Values estimated by a neural network for known or invented materials (not simulated directly).

## W3Mo3Hf16O48 [P2_1, no. 4]
ML-DFT-r2SCAN results
atomization energy per atom: 7.27 eV atom⁻¹

## Re6Ag3LiTe3B8 [R-3c, no. 167]
ML-DD-r2SCANH with spin-orbit coupling results
energy by which the lowest direct gap exceeds the band gap with the DD-r2SCANH functional: 0.075 eV

## amorphous Si57Y36B7 oxynitride with 35% N
ML-r2SCAN+rVV10 results
remark: a learned potential made the glass
average bond length: 1.990 Å

## Cu4ScLa4Ca2P [P4/mmm, no. 123]
ML-r2SCAN+rVV10 results
A^U: 0.49